Within ML-r2SCAN meta-GGA, a film of HfMo on ZrO2, with 7 O/nm² at the interface (remark: a learned potential made the glass; this method failed a lab check) is found to have an effective work function of 3.68 eV. crystalline W3Al on amorphous Al2O3 with 7 O/nm² between them was studied in ML-r2SCAN meta-GGA (remark: a learned potential made the glass; this method failed a lab check), where its effective work function equals 4.55 eV. Within ML-r2SCAN meta-GGA, a film of Tc on Al2O3, with 2 O/nm² at the interface (remark: a learned potential made the glass; this method failed a lab check) is found to have an effective work function of 4.45 eV. Within ML-r2SCAN meta-GGA, a film of crystalline CrNb on Al2O3 (remark: a learned potential made the glass; this method failed a lab check) is found to have an effective work function of 3.89 eV. a film of crystalline NbIr on ZrO2, with 7 O/nm² at the interface was studied in ML-r2SCAN meta-GGA (remark: a learned potential made the glass; this method failed a lab check), where its effective work function equals 4.41 eV. Within ML-r2SCAN meta-GGA, a film of Pd3Ta on HfO2, with 2 O/nm² at the interface (remark: a learned potential made the glass; this method failed a lab check) is found to have an effective work function of 4.49 eV. Within ML-r2SCAN meta-GGA, a film of Ga3Mn on HfO2, with 4.5 O/nm² at the interface (remark: a learned potential made the glass; this method failed a lab check) is found to have an effective work function of 4.36 eV. a film of Ru3Hf on ZrO2 was studied in ML-r2SCAN meta-GGA (remark: a learned potential made the glass; this method failed a lab check), where its effective work function equals 4.20 eV. a film of AgMg on Al2O3 was studied in ML-r2SCAN meta-GGA (remark: a learned potential made the glass; this method failed a lab check), where its effective work function equals 3.48 eV. a film of crystalline V3W on Al2O3, with 4.5 O/nm² at the interface was studied in ML-r2SCAN meta-GGA (remark: a learned potential made the glass; this method failed a lab check), where its effective work function equals 4.14 eV. Within ML-r2SCAN meta-GGA, AuNi on amorphous ZrO2 (remark: a learned potential made the glass; this method failed a lab check) is found to have an effective work function of 4.61 eV. Within ML-r2SCAN meta-GGA, a film of Ta3Cr on HfO2 (remark: a learned potential made the glass; this method failed a lab check) is found to have an effective work function of 3.75 eV. Within ML-r2SCAN meta-GGA, a film of crystalline Pd on Al2O3, with 7 O/nm² at the interface (remark: a learned potential made the glass; this method failed a lab check) is found to have an effective work function of 6.49 eV. Within ML-r2SCAN meta-GGA, a film of crystalline NbZrN2 on HfSiO4, with 7 O/nm² at the interface (remark: a learned potential made the glass; this method failed a lab check) is found to have an effective work function of 4.97 eV. Within ML-r2SCAN meta-GGA, a film of crystalline W3Ta on Al2O3 (remark: a learned potential made the glass; this method failed a lab check) is found to have an effective work function of 4.24 eV. a film of crystalline W3Zr on SiO2 was studied in ML-r2SCAN meta-GGA (remark: a learned potential made the glass; this method failed a lab check), where its effective work function equals 3.95 eV.